According to ML-HSE, Y4Si3S12 in R3c, #161 has a predicted band gap of 3.33 eV.